These calculated values have been blurred a little, so none is exact

Task: estimate the approximate HSE06 result for a Sc_Hf substitution beside Nb substituting for Hf in monoclinic HfO2.
Answer: ε(0/-1) − E_V 4.53 eV

Q: What does approximate HSE06 give for an extra F atom between lattice sites directly beside Al occupying one Si site in Si-I?
A: The binding energy when E_F lies at the conduction band's bottom is 0.77 eV.

Q: What does approximate HSE06 give for a complex of substitutional F on the O sublattice and an Al vacancy in alpha-Al2O3 in R-3c (remark: v_Al can rearrange into a lower defect)?
A: The energy released by the reaction F_O(+1) + v_Al(-3) → F_O–v_Al(-2) is 2.06 eV.

Q: What does approximate HSE06 give for a single C atom replacing Si adjacent to As on the Si sublattice in α-quartz SiO2 in P3221 (remark: the host may rearrange around As_Si–C_Si(-1))?
A: The +1/-1 level, VBM-referenced is 4.22 eV.

Task: estimate the approximate HSE06 result for a single Al atom replacing Zr paired with the Cl-on-O substitution at nearest-neighbour distance in baddeleyite (ZrO2).
Answer: charge-neutral pair binding energy 5.92 eV

Q: What does approximate HSE06 give for a F atom occupying a C site paired with Si at a C site in 4H-SiC?
A: The complex binding energy with E_F at mid-gap is 1.38 eV.

Q: What does approximate r2SCAN give for Ge migration by the interstitial mechanism in ZnO in P63mc (wurtzite, charge +2) (remark: In r2SCAN a form with the displaced host atom further from the guest, or the host further rearranged, lies up to 0.3 eV below the lowest compact form)?
A: The migration enthalpy (within the (0 0 1) plane) is 0.27 eV.

Q: What does approximate HSE06 give for As replacing a B atom next to Si substituting for B in zinc-blende BAs?
A: The transition level above valence band (+1/0) is 1.7 eV.

Task: estimate the approximate HSE06 result for a F_O substitution paired with Ge at an In site in bixbyite In2O3.
Answer: binding energy (positive if they attract) (Fermi level at the host's own trapped hole's level) 0.1 eV

Q: What does approximate HSE06 give for La on Zr's site next to La on Zr's site in HfZrO4 in Pc (an ordered alloy) (remark: La_Zr–La_Zr(0) has rearranged away from the named sites; the host may rearrange around La_Zr–La_Zr(0))?
A: The 0/-2 thermodynamic level (from VBM) is 1.25 eV.

Task: estimate the approximate HSE06 result for the nearest-neighbour pair of Cl occupying one Te site and substitutional P on the Te site in zinc-blende CdTe (remark: the host may rearrange around Cl_Te–P_Te(+2); the host may rearrange around P_Te(+1)).
Answer: energy lowering upon pairing, Cl_Te(+1) + P_Te(+1) → Cl_Te–P_Te(+2) -0.04 eV

Task: estimate the approximate HSE06 result for the B_Si-Si_Hf complex in hafnon (HfSiO4).
Answer: complex binding energy, B_Si(-1) + Si_Hf(-1) → B_Si–Si_Hf(-2) 0.33 eV

Q: What does approximate HSE06 give for Ca on La's site next to N on O's site in rhombohedral perovskite LaAlO3 (remark: Ca_La–N_O(+6) may not be converged)?
A: The pair binding energy at total charge +6 is 2.22 eV.

Q: What does approximate HSE06 give for substitutional F on the O sublattice beside a F atom occupying an O site in rutile GeO2?
A: The binding energy of the complex formed via F_O(+1) + F_O(+1) → F_O–F_O(+2) is -0.41 eV.

Q: What does approximate r2SCAN give for N on interstitial sites carrying total charge +1 in zinc-blende ZnS (unpaired electrons: 2) (remark: If the spin changes on the way, to 0 unpaired electrons, the barrier in r2SCAN could be as low as 1.32 eV; If the spin changes on the way, to 0 unpaired electrons, the barrier in HSE06 could be as low as 1.35 eV; In r2SCAN, in the smaller cell, this record's own spin lies at only 1.59 eV at the highest saddle of the path with 0 unpaired electrons)?
A: The kinetic barrier to long-range diffusion (in all three dimensions) is 2.02 eV.

Q: What does approximate HSE06 give for a vacancy of O next to a vacancy of Ti in rutile TiO2 (remark: sensitive to the host's soft mode; the host may rearrange around v_O–v_Ti(+2); a lower state of v_O–v_Ti(+2) may be missing; the host may rearrange around v_Ti(0))?
A: The binding energy (positive if they attract) (v_O(+2) + v_Ti(0) → v_O–v_Ti(+2)) is -0.12 eV.

Task: estimate the approximate HSE06 result for Mg on C's site next to interstitial C in C in Fd-3m.
Answer: transition level above valence band (-1/-2) 4.64 eV

Q: What does approximate r2SCAN give for Zn_i in the 0 charge state in MoS2 (bulk 2H)?
A: The diffusion barrier (within the (0 0 1) plane) is 0.85 eV.

Q: What does approximate HSE give for interstitial vanadium diffusion in ordered crystalline indium gallium zinc oxide (charge state +2, unpaired electrons: 3) (remark: In r2SCAN a form with the displaced host atom further from the guest, or the host further rearranged, lies up to 0.3 eV below the lowest compact form; At the lowest form or the saddle a carrier is only weakly bound, and spreads over much of the supercell)?
A: The migration barrier E_m in the [0 1 0] direction is 0.82 eV.

Q: What does approximate HSE06 give for a complex of calcium on the gallium site and zinc substituting for gallium in wurtzite GaN?
A: The charge-neutral pair binding energy is 0.39 eV.